Ba2B10O17 [#2], boron–oxygen anti-site defect pair, charge: 0 / ML-r²SCAN / energy to exchange two nearby atoms 8.57 eV
Ge-In-Te glass (13 at.% In and 5 at.% Te, balance Ge) / ML-r2SCAN with HSE06's shift (remark: a learned potential made the glass; this method failed a lab check) / estimated Tauc gap 0.27 eV
GaGe2 [#180], (22-43) facet / ML-PBEsol / work function 4.45 eV
monolayer α-In2Se3 (tetrahedral In down) in contact with Mg(0001) / ML-r2SCAN+rVV10 / unrelaxed work of separation 1.00 J/m²
As-Ti-Ag glass (41 at.% Ti and 7 at.% Ag, balance As) / ML-r2SCAN+rVV10 (remark: a learned potential made the glass) / density 5.56 g/cm³
Na3Nb10Tl8O30 [#62] / ML-r2SCAN+rVV10 / shear modulus 64 GPa
Ca2Lu3ZnIr9 [#1] / ML-r²SCAN / formation energy -0.70 eV per atom
Y2Cr2Bi4O15 [#89] / ML-r²SCAN (remark: without LO-TO splitting) / highest zone-center phonon 886 cm⁻¹
Ba2CdAsP [#36], T = 300 K / ML-r²SCAN / isotopically pure lattice thermal conductivity 1.67 W/(m K)
Sm4U10IrRh [P3m1], (11-20) surface / ML-PBEsol / surface energy 1.67 J/m²
Ta4W [#87], (1 1 2) facet / ML-r2SCAN+rVV10 / work function 4.71 eV
Fe-Te-Si-Y glass (13 at.% Te, 10 at.% Si and 6 at.% Y, balance Fe) / ML-r²SCAN (remark: a learned potential made the glass) / formation energy -0.03 eV/atom
I4/mmm In(101) on F-43m AlSb(110) / ML-r2SCAN+rVV10 with HSE06 band edges (remark: this method failed a lab check) / electron barrier 1.08 eV
InAl7As8 [#216] / ML-r²SCAN / electronic permittivity by r2SCAN 8.7
Nb2Se3 on a diamond(110) substrate / ML-r²SCAN / interface energy 4.28 J/m²
Zr [Fm-3m], dilute Co solute / ML-r²SCAN / heat of solution from its element 0.78 eV
Mg(0001) coating on La2SiO5(100) / ML-r2SCAN+rVV10 (remark: this method failed a lab check) / work of separation 0.79 J/m²
a-La0.8Zn0.2O1.4/4H-SiC / ML-r2SCAN with hybrid band edges (remark: a learned potential made the glass; this method failed a lab check) / electron barrier -0.06 eV
Nb2Cr3Os [#166], (01-12) facet / ML-r²SCAN / surface energy 3.10 J/m²
Sr5Ta4O15 [P-3m1], (01-12) surface / ML-r²SCAN / surface energy 1.05 J/m²
Al-Zr-Ti-O glass (cation ratio Al:Zr:Ti = 74:21:5) / ML-r2SCAN+rVV10 (remark: a learned potential made the glass) / Young's modulus 151 GPa
CoScZrO5 [P21/c], (021) surface, from the bulk band edges / ML-HSE06 / ionization energy 7.65 eV
amorphous Hf71Si22Ti7 oxide / ML-r²SCAN (remark: a learned potential made the glass) / static dielectric constant 14.8
Mo2C on an AlSb(001) substrate / ML-r²SCAN / interface energy 1.49 J/m²
SmAsGe2 [#156] / ML-PBEsol / formation energy -0.62 eV per atom
LiCa2Ga2N2F [#139] / ML-r²SCAN / plasma frequency 3.61 eV
C12H8Br2N2O2Ru [#7] / ML-r2SCAN+rVV10 / electron effective mass 5.8 electron masses
ZnFe2O4(100) on a monoclinic Al2O3(100) substrate / ML-r2SCAN+rVV10 with HSE06 band edges / valence offset (film less substrate) -0.03 eV
Ag2Al2Se3S [#5], H interstitial (H_i) / an ML model of the study of a defect (r2SCAN, against HSE06's band edges) (remark: further charges may be stable) / defect's formation energy in mid-gap, under the growth that favours it 1.67 eV
BeO [P42/mnm], interstitial H, in the growth that favours it most / ML-r2SCAN with HSE06 band edges (remark: further charges may be stable) / formation energy with Fermi level in mid gap 3.31 eV
YRhCuSi2 [#119] / ML-r²SCAN / estimated band gap 0.00 eV
BiSnO2Br [#107] / ML-r2SCAN+rVV10 / electron effective mass 0.32 electron masses